Machine-learning estimates, not calculations

Formula, Method, Remark, Result
Re(0001) in contact with SrF₂(110), ML-estimated r²SCAN+rVV10, this method failed a lab check: a work of adhesion's change between two substrates, separation work 0.4 J m⁻²
rhombohedral PtCoO₂(0001)/tetragonal Ba₂ZrO₄(001) stack, ML-estimated r²SCAN+rVV10, this method failed a lab check: work of separation, ideal work of separation (W_sep) 1.7 J m⁻²
hexagonal ZrNi₃(101̄0)/orthorhombic Ga(001) stack, ML-estimated r²SCAN+rVV10, -, ideal work of separation (W_sep) 3.1 J m⁻²
cubic Cu(110)/tetragonal TaMoN(001) stack, ML-estimated r²SCAN+rVV10, -, ideal work of separation (W_sep) 2 J m⁻²
Fm-3m Co(100) on I4/mmm TiAl3(112), ML-estimated r²SCAN+rVV10, -, ideal work of separation (W_sep) 4 J m⁻²
P-3m1 HfSe2(0001) on P63/mmc Na3P(0001), ML-estimated r²SCAN+rVV10, -, ideal work of separation (W_sep) 0.5 J m⁻²
cubic YAg(111)/hexagonal AlTi₄N₃(0001) stack, ML-estimated r²SCAN+rVV10, -, ideal work of separation (W_sep) 3.1 J m⁻²
cubic Ta(100)/orthorhombic Ag₂BaSnSe₄(001) stack, ML-estimated r²SCAN+rVV10, this method failed a lab check: work of separation, ideal work of separation (W_sep) 2.6 J m⁻²
orthorhombic YF₃(010)/rhombohedral NaScO₂(101̄4) stack, ML-estimated r²SCAN+rVV10, -, ideal work of separation (W_sep) 0.5 J m⁻²
monoclinic CuAl(101̄)/cubic YPt₃(100) stack, ML-estimated r²SCAN+rVV10, -, ideal work of separation (W_sep) 4.6 J m⁻²
Fm-3m LaH2(111) on Pnma Ru4Si3(001), ML-estimated r²SCAN+rVV10, -, ideal work of separation (W_sep) 2.5 J m⁻²
monoclinic MoO₂(100)/monoclinic CoGe(100) stack, ML-estimated r²SCAN+rVV10, -, ideal work of separation (W_sep) 1.7 J m⁻²
Na(110) in contact with LaOBr(001), ML-estimated r²SCAN+rVV10, this method failed a lab check: a work of adhesion's change between two substrates, separation work 0.3 J m⁻²
Im-3m Nb(110) on P63/mmc Co(0001), ML-estimated r²SCAN+rVV10, -, ideal work of separation (W_sep) 4.7 J m⁻²
orthorhombic Nb₂B₃(111)/orthorhombic NiSi(001) stack, ML-estimated r²SCAN+rVV10, -, ideal work of separation (W_sep) 3.3 J m⁻²
Ce(111) in contact with Al-terminated V₂AlC(0001), ML-estimated r²SCAN+rVV10, "this method has passed no lab check, and failed one on pairs that react", separation work 2.6 J m⁻²